Learned estimates of DFT results for possibly hypothetical materials (not first-principles results)

compound, symmetry, case, theory, remark, result
β-Ga2O3/β-Al1.5In0.5O3 on β-Al1.25In0.25Ga0.5O3(−201), -, -, an ML model of a dielectric-dependent hybrid + spin-orbit coupling, this method failed a lab check, electron barrier from the first layer into the second 0.98 eV
monoclinic Ca₃Nb₂O₈, C2/m, "(110) slab, from the bulk band edges", ML-DFT (r2SCAN), -, ionization potential 5.38 eV
tetragonal SrNi₂Ge₂, P4₂/nnm, (101) slab, ML-DFT (r2SCAN), -, work function 3.76 eV
monoclinic Mg₅Rh₄Pt, C2/m, -, ML-DFT (r2SCAN), -, predicted band gap 0.00 eV
Sc3Ru2, I4/mmm, (103) surface, ML-DFT (r2SCAN), -, work function 3.51 eV
Rh(001) on W2C(111) (ζ-Fe2N structure), -, -, ML-r²SCAN+rVV10, this method failed a lab check, work of separation 4.74 J/m²
monoclinic Cu₂RhTe₆, P2₁/c, -, ML-hybrid DFT (HSE06), -, predicted band gap 0.00 eV
HoAs(100)/Sb₂S₃(100) stack, -, -, ML-r²SCAN+rVV10 with HSE06 band edges, this method failed a lab check; 4f levels left out, electron barrier 0.31 eV
orthorhombic Au₂VSb, Pmma, "v_Sb⁰ defect, Sb-rich", ML-DFT (r2SCAN), -, formation energy 1.21 eV
orthorhombic Cu₂F₃, Imm2, -, ML-r²SCAN+U, -, formation energy -1.54 eV per atom
tetragonal Li₆MgSe₄, P-42m, -, ML-hybrid DFT (HSE06), -, predicted band gap 3.91 eV
rhombohedral MgSc₄As₄S, R3m, (11-20) slab, ML-RPBE, -, adsorption energy of N by RPBE 0.53 eV
"non-crystalline Se-As-Ga (26 at.% As and 13 at.% Ga, balance Se)", -, -, ML-r²SCAN+D3, a learned potential made the glass, predicted gap without tail states 1.60 eV
tetragonal HfCN, P4/mmm, -, ML-DFT (PBEsol), -, shear modulus 90 GPa
amorphous SiO₂–HfO₂ dielectric stack incorporating a layer of Gd–B–O with cation fractions of 75% Gd and 25% B, -, -, ML-DFT (r2SCAN), a learned potential made the glass; this method failed a lab check; the HfO2 is largely crystalline, threshold shift -0.365 V
tetragonal ScOBr, P4/nmm, O_Br defect, ML-hybrid DFT (HSE06), further charges may be stable, transition level above valence band (+1/0) 1.06 eV
monoclinic Ba₂Sb₂Se₅, P2₁/m, -, ML-hybrid DFT (HSE06), -, predicted band gap 1.37 eV
bilayer InSeCl, -, -, ML-r²SCAN+rVV10, this method failed a lab check, work of separation 0.207 J/m²
Y4PaZn11Ni2Rh10, Cmcm, -, "ML-r²SCAN, quasi-harmonic to first order", -, mean linear thermal expansion at 300 K by r2SCAN 11.2 10⁻⁶/K
Rh, -, dilute S impurity, ML-DFT (r2SCAN), -, heat of solution from its element 1.07 eV
Ag2(OH)Cl, Pnma, interstitial Cl, ML-hybrid DFT (HSE06), further charges may be stable, transition level above valence band (0/-1) 0.90 eV
SrGe₀.₂₅Sn₀.₇₅O₃/SrTiO₃ interface grown on AgTa₀.₂₅Nb₀.₇₅O₃(001), -, -, an ML model of a dielectric-dependent hybrid + spin-orbit coupling, this method failed a lab check, hole barrier from the first layer into the second -0.81 eV
orthorhombic BiGaS₃, Ama2, -, ML-r²SCAN+rVV10, -, mean electron effective mass 0.45 electron masses
non-crystalline silicon yttrium lanthanum oxide (Si₀.₅₉Y₀.₂₃La₀.₁₈O₁.₇₉₅), -, -, ML-DFT (r2SCAN), a learned potential made the glass, predicted gap with tail states 4.59 eV
TiTeS, Fddd, -, ML-r²SCAN+rVV10, -, bulk modulus 37.4 GPa
non-crystalline gallium phosphorus oxide (Ga₀.₆₉P₀.₃₁O₁.₈₁), -, -, ML-DFT (r2SCAN), a learned potential made the glass, static dielectric constant 7.9
tetragonal Y₅CTe₄, I4, -, ML-r²SCAN+rVV10, -, shear modulus 38.7 GPa
Fm-3m HoTe(100) on I4/mcm KN3(001), -, -, ML-r²SCAN+rVV10, this method failed a lab check, work of separation 0.51 J/m²
NbP(001) on CoSi₂(110), -, -, ML-r²SCAN+rVV10, this method failed a lab check, work of separation 4.28 J/m²
rhombohedral Sb, R-3m, dilute Ta impurity, ML-r²SCAN+rVV10, -, heat of solution from its element 2.27 eV
AlP/Ga₀.₈₁₂₅In₀.₁₈₇₅Sb interface grown on InP(001), -, -, ML-HSE06 + spin-orbit coupling, this method failed a lab check, electron barrier from the first layer into the second 0.51 eV
"fcc Co(111)/Sr₃Ti₂O₇(001) stack, fit 2", -, -, ML-r²SCAN+rVV10 with HSE06 band edges, this method failed a lab check, electron barrier 0.44 eV